| Compound | Space group | System | Theory | Remark | Result |
|---|---|---|---|---|---|
| CaSi(PO₄)₂ | C2/m | at 300 K | ML-r²SCAN+U | - | isotopically pure lattice thermal conductivity 6.2 W/(m K) |
| NaBiTc2O6 | R32 | - | ML-r²SCAN | - | electronic permittivity by r2SCAN 9.1 |
| 2L-Mn₂PtTe₄ | - | - | ML-r²SCAN+rVV10 | this method failed a lab check | work of separation 0.509 J/m² |
| In(101) on Ti-ended Ti2SnC(0001) (211 MAX structure) | - | - | ML-r²SCAN+rVV10 | this method failed a lab check | work of separation 3.16 J/m² |
| TlAgSe | P2₁/m | Se vacancy defect | ML-DD-RSH-CAM | further charges may be stable | transition level above valence band (0/-1) 0.94 eV |
| InHf3N2 | P63/mmc | (10-10) surface | ML-r²SCAN | - | work function 3.43 eV |
| ThY₂ | P6₃/mmc | - | ML-r²SCAN | - | phonon-limited resistivity at 300 K 90 μΩ cm |
| AgNbO₃/PbTiO₃ heterojunction (substrate: LSAT(001)) | - | - | an ML model of a dielectric-dependent hybrid + SOC | this method failed a lab check | hole barrier from the first layer into the second -0.21 eV |
| amorphous As₄₀Te₂₇Se₃₃ (at.%) | - | - | an ML model of a learned potential | - | density 4.76 g/cm³ |
| Cu24Pt5 | I-43m | - | ML-r²SCAN | - | bulk modulus 178 GPa |
| (3 0 1)-oriented Pd₄Zn₅ surface | I4/mmm | - | ML-RPBE | - | adsorption energy of O by RPBE 0.80 eV |
| BaGa₄Si₅O₁₇ | P2₁/m | substitutional Al impurity at the Si site, in the growth that favours it most | ML-r²SCAN with HSE06 band edges | further charges may be stable | formation energy with Fermi level in mid gap 0.62 eV |